Estimates for ideal, clean interfaces

{"compound": "Na (100)/Na2PtO2 (010) interface", "method": "surrogate r²SCAN+rVV10", "remark": "this method failed a lab check: work of separation", "interfacial work of separation [J/m^2]": 0.65}
{"compound": "P4/nmm TaMoN(001) on F-43m CdTe(110)", "method": "surrogate r²SCAN+rVV10", "remark": "this method failed a lab check: work of separation", "interfacial work of separation [J/m^2]": 0.63}
{"compound": "V3Si (100)/Te2SO7 (110) interface", "method": "surrogate r²SCAN+rVV10", "remark": "this method failed a lab check: work of separation", "interfacial work of separation [J/m^2]": 2.37}
{"compound": "P63mc ZnO(10-10) on I4/mmm SrO2(001)", "method": "surrogate r²SCAN+rVV10", "interfacial work of separation [J/m^2]": 0.83}
{"compound": "FePd (101)/La10Si8O3 (10-10) interface", "method": "surrogate r²SCAN+rVV10", "interfacial work of separation [J/m^2]": 2.71}
{"compound": "TiO2 (101) (P42/mnm)/Rb2O (111) interface", "method": "surrogate r²SCAN+rVV10", "interfacial work of separation [J/m^2]": 0.5}
{"compound": "P63mc AlN(11-20) on Pm-3m LaAlO3(110)", "method": "surrogate r²SCAN+rVV10", "interfacial work of separation [J/m^2]": 2.39}
{"compound": "YNi2 (110)/NiSi3P4 (102) interface", "method": "surrogate r²SCAN+rVV10", "remark": "this method failed a lab check: work of separation", "interfacial work of separation [J/m^2]": 3.3}
{"compound": "TaRu (111)/Fe (110) interface", "method": "surrogate r²SCAN+rVV10", "interfacial work of separation [J/m^2]": 4.34}
{"compound": "InGaSb2 (100) [zincblende (110)]/Li2AgSb (110) interface", "method": "surrogate r²SCAN+rVV10", "interfacial work of separation [J/m^2]": 1.16}
{"compound": "Mg (10-10)/IrO2 (110) interface", "method": "surrogate r²SCAN+rVV10", "interfacial work of separation [J/m^2]": 3.73}
{"compound": "Nb (110)–B-ended MoB2 (0001) interface", "method": "surrogate r²SCAN+rVV10", "remark": "this method has passed no lab check, and failed one on pairs that react", "interfacial work of separation [J/m^2]": 5.76}
{"compound": "LiGa (111)/Ag2ZnSiS4 (010) interface", "method": "surrogate r²SCAN+rVV10", "remark": "this method failed a lab check: work of separation", "interfacial work of separation [J/m^2]": 0.75}
{"compound": "Cd (0001)–ScN (001) interface", "method": "surrogate r²SCAN+rVV10", "remark": "this method failed its lab check", "interfacial work of separation [J/m^2]": 0.74}
{"compound": "Au(001) on Ti-ended Ti3AlC2(0001) (312 MAX structure)", "method": "surrogate r²SCAN+rVV10", "remark": "this method has passed no lab check, and failed one on pairs that react", "interfacial work of separation [J/m^2]": 4.34}
{"compound": "PdSi (101)/Ag2BaSnSe4 (010) interface", "method": "surrogate r²SCAN+rVV10", "remark": "this method failed a lab check: work of separation", "interfacial work of separation [J/m^2]": 1.09}